Surrogate-model predictions

ML-estimated HSE06 gives Ta on the Al sublattice and one W atom in place of a host Al atom on neighbouring sites in sapphire (Al2O3) a binding energy with the Fermi level at the conduction band's bottom of 0.76 eV.
ML-predicted HSE06 predicts that one Mg atom in place of a host Zr atom in the first coordination shell of Na occupying one Zr site in HfZrO4 [Pc] (an ordered alloy) has a neutral complex dissociation energy of 1.43 eV.